Sc2OsIn3 (P63/mmc); ML-r²SCAN; heat of formation -0.33 eV per atom
Cs5Ir14O28 (P-6), (0001) surface; ML-r²SCAN; E_vac − EF 2.30 eV
bilayer NpTe3; ML-r2SCAN+rVV10 (remark: this method failed a lab check); separation energy per unit area 0.361 J/m2
LaH2 on top of 3C-SiC(110); ML-r2SCAN with HSE06 band edges (remark: this method failed a lab check); n-type Schottky barrier height 0.62 eV
In0.875Ga0.125As/Si0.09375Ge0.90625 on InP(001); ML-HSE06+SOC (remark: this method failed a lab check); CBM of Si0.09375Ge0.90625 relative to In0.875Ga0.125As 0.31 eV
PuU2Ag2Te6Pt (P1); ML-HSE06; predicted VBM–CBM gap 0.25 eV
bilayer LuHCl; ML-r2SCAN+rVV10 (remark: this method failed a lab check); separation energy per unit area 0.236 J/m2
CaIn3Sn2 (Cmmm); ML-r²SCAN; shear modulus of elasticity 10.5 GPa
SiAsS (P-1); ML-r2SCAN+rVV10; isotopically pure average lattice thermal conductivity at 300 K (r2SCAN, BTE) 10.3 W/m·K
FeVSbO6 (P42nm), (100) slab; ML-BEEF-vdW, on RPBE's structures; O adsorption energy (BEEF-vdW) 1.79 eV
gamma-LiBO2, (103) slab; ML-r2SCAN+rVV10; surface energy γ 1.29 J/m2
Sr16Ti6RuTaO32 (P2/m); ML-r2SCANh; heat of formation -3.23 eV per atom
P4/mbm YB4(100) on Cm ScAl3N4(010) [wurtzite (11-20)]; ML-r2SCAN+rVV10 with HSE06 band edges (remark: this method failed a lab check); n-type Schottky barrier height 2.05 eV
LaGa (Cmcm), (111) surface; ML-r²SCAN; E_vac − EF 3.24 eV
MgSeO4 (Cmcm), Cl incorporated on the O sublattice; ML-r2SCAN with HSE06 band edges (remark: further charges may be stable); trap level Et − Ev (0/-1) 3.06 eV
LaAl0.75Lu0.25O3/LaAl0.75Sc0.25O3 on LaGaO3(001); an ML model of a dielectric-dependent hybrid+SOC (remark: this method failed a lab check); VBM of LaAl0.75Lu0.25O3 relative to LaAl0.75Sc0.25O3 0.17 eV
NaCuUS3 (Cmcm); ML-r²SCAN; heat of formation -1.42 eV per atom
CrRhPt2 (P42/mmc), (101) slab; ML-PBEsol; E_vac − EF 4.83 eV
Ag2In2TeS3 (C2), (101) slab; ML-RPBE; O adsorption energy (RPBE) 1.84 eV
glassy Ge17.9B17.2K2.2O62.7; ML-r²SCAN (remark: a learned potential made the glass); εs 5.10
NbV3O10 (I4/mmm); ML-r²SCAN; isotopically pure average lattice thermal conductivity at 300 K (r2SCAN, BTE) 4.5 W/m·K
Sc2SnO4 (Pnma); ML-r2SCAN and r2SCAN+rVV10; ε(0) 36.6
Cu (Fm-3m), phosphorus dissolved at low concentration; ML-r²SCAN; solution energy relative to the elemental solute 0.19 eV
MgLa on top of InP(110); ML-r2SCAN with HSE06 band edges (remark: this method failed a lab check); n-type Schottky barrier height 0.18 eV
Al2CrF8 (C2/m); ML-r2SCAN+U; predicted VBM–CBM gap 2.08 eV
C10H11BrN4 (P-1), Al on C's site; ML-r2SCAN with HSE06 band edges (remark: further charges may be stable); trap level Et − Ev (0/-1) 2.31 eV
Fm-3m YP(100) on Pna21 MgGeN2(120); ML-r2SCAN+rVV10 with HSE06 band edges (remark: this method failed a lab check); n-type Schottky barrier height 1.91 eV
Mg4Se3S (R3m), (11-20) surface; ML-RPBE; H adsorption energy (RPBE) 1.91 eV
LiCr3AuO10 (Cmc21); ML-HSE06, on the structure from r2SCAN+rVV10; high-frequency dielectric constant (HSE06) 4.20
HfC on top of ZnO(000-1); ML-r2SCAN with HSE06 band edges (remark: this method failed a lab check); n-type Schottky barrier height 0.07 eV
Rb2PrSbSe4 (P21/m), temperature: 300; ML-r2SCAN+rVV10; isotopically pure average lattice thermal conductivity at 300 K (r2SCAN, BTE) 0.97 W/m·K
Sr2Nb2O7 (C2/m); ML-r²SCAN; conduction-band effective mass 2.57 mₑ